Machine-learning estimates for known or invented materials (not calculations).

ML-r²SCAN shifted to the HSE06 gap gives CsTm(TiO3)I2 (space group P21/c) a birefringence at 589 nm of 0.10.

ML-DFT (r2SCAN) predicts that Mg3Ag2I (space group P4/mmm) has an elastic modulus (E) of 39 GPa.

ML-DFT (r2SCAN) gives monoclinic La$_4$NiPtAg$_2$ (space group P2/m) an imaginary dielectric function ε$_2$ (interband only) at 1.5 eV of 23.

ML-DFT (r2SCAN) predicts that cubic NbCuAgZn (space group F-43m) has a R$_{min}$ at the reflectivity dip of 41 %.